| Formula | Space group | System | Theory | Remark | Result |
|---|---|---|---|---|---|
| amorphous Co65Pb29Al6 | - | - | ML-r²SCAN | a learned potential made the glass; the modulus is about 15% above a fully relaxed glass's | elastic modulus 65 GPa |
| SrNbAsO6 | P312, no. 149 | - | ML-r2SCANh | without LO-TO splitting | highest-frequency Γ mode without LO–TO splitting 742 cm-1 |
| PdSiS3 | C2/m | at 300 K | ML-r2SCAN+rVV10 | - | lattice thermal conductivity without isotope scattering 18.7 W/m·K |
| cubic CdTe(110) covered by tetragonal CuAlS2(110) | - | - | ML-r2SCAN+rVV10 with HSE06 band edges | - | valence band offset of CuAlS2 with respect to CdTe -0.31 eV |
| Ag(111) contact to monolayer MoSe2 | - | - | ML-r2SCAN+rVV10 with HSE06 band edges | this method failed a lab check | barrier height Φ_Bn 0.46 eV |
| C10H12N6O2 | P2_1/c, no. 14 | Nb_C, optimal growth conditions for forming the defect | ML-r2SCAN with HSE06 band edges | further charges may be stable | defect formation energy with E_F halfway between the VBM and CBM 4.40 eV |
| orthorhombic PbCl2(100)/rock-salt LuN(100) interface | - | - | ML-r2SCAN+rVV10 | this method failed a lab check | work of separation (WoS) 0.52 J m-2 |
| magnesium tantalum oxide MgTa2O6 | Pbcn, no. 60 | O_i | ML-HSE06 | further charges may be stable | charge-state transition level (+/0) referenced to the VBM 1.35 eV |